compound & symmetry & functional & electron effective mass along c [m_e] \\
\hline
Ca4Gd2Tl2Cl15 & P-1, No. 2 & ML-r²SCAN+rVV10 & 16.7 \\
AlSP & R3m & ML-r²SCAN & 0.84 \\
AgPt2S3 & P-3m1, No. 164 & ML-r²SCAN & 0.55 \\
CaZnO2 & R-3m, No. 166 & ML-r²SCAN & 0.34 \\